Estimated by a model fitted to DFT

1. Si (silicon), C–F complex (C_Si–F_Si): ML-predicted HSE06 binding energy (positive if they attract) (C_Si(0) + F_Si(+1) → C_Si–F_Si(+1)) 1.12 eV
2. rutile tin dioxide, Cu–Cu complex (Cuᵢ–Cuᵢ): estimated HSE06 binding energy (positive if they attract) (Cu_i(+1) + Cu_i(+2) → Cu_i–Cu_i(+3)) -0.34 eV
3. cubic zinc sulfide, In–C complex (In_Zn–Cᵢ): ML-estimated HSE06 binding energy (positive if they attract) (In_Zn(+1) + C_i(0) → In_Zn–C_i(+1)) 0.27 eV
4. 4H-silicon carbide, Sc–H complex (Sc_Si–Hᵢ): ML-predicted HSE06 binding energy (positive if they attract) (Sc_Si(-1) + H_i(+1) → Sc_Si–H_i(0)) 1.69 eV
5. cubic diamond (carbon), Cl–N complex (Cl_C–N_C): estimated HSE06 binding energy (positive if they attract) (Cl_C(0) + N_C(0) → Cl_C–N_C(0)) 3.9 eV
6. monoclinic hafnium oxide, Ca–Na complex (Ca_Hf–Na_Hf): surrogate HSE06 binding energy (positive if they attract) (Fermi level at mid-gap) -1.16 eV
7. β-Si3N4 (P63/m), In on Si's site next to P on Si's site: ML-estimated HSE06 binding energy (positive if they attract) (between neutral defects) 5.09 eV
8. α-SnO (P4/nmm), N on O's site next to interstitial vanadium (V, which isn't a vacancy): surrogate HSE06 binding energy (positive if they attract) (between neutral defects) 1.51 eV
9. wurtzite AlN (P63mc), Zr on Al's site next to interstitial Cl: ML-estimated HSE06 binding energy (positive if they attract) (Fermi level at mid-gap) 0.53 eV
10. GaN (gallium nitride), P–O complex (P_Ga–Oᵢ): ML-estimated HSE06 binding energy (positive if they attract) (P_Ga(+2) + O_i(0) → P_Ga–O_i(+2)) 0.46 eV
11. alpha-quartz SiO2 (P3221), Br on O's site next to Sb on Si's site: ML-HSE06 binding energy (positive if they attract) (Br_O(-1) + Sb_Si(-1) → Br_O–Sb_Si(-2)) 0.54 eV
12. α-alumina, Hf–Y complex (Hf_Al–Y_Al): ML-predicted HSE06 binding energy (positive if they attract) (Fermi level at the valence band's top) -0.1 eV
13. MgO (magnesium oxide), Hf–P complex (Hf_Mg–P_O): ML-HSE06 binding energy (positive if they attract) (Hf_Mg(+2) + P_O(+3) → Hf_Mg–P_O(+5)) -1.82 eV
14. Ge (germanium), In–Te complex (In_Ge–Te_Ge): ML-estimated HSE06 binding energy (positive if they attract) (In_Ge(-1) + Te_Ge(+2) → In_Ge–Te_Ge(+1)) 0.89 eV
15. InP (indium phosphide), Li–Fe complex (Li_In–Feᵢ): ML-predicted HSE06 binding energy (positive if they attract) (between neutral defects) 2.61 eV
16. h-boron nitride (P6₃/mmc, #194), C–F complex (C_N–Fᵢ): ML-predicted HSE06 binding energy (positive if they attract) (Fermi level at the valence band's top) 1.83 eV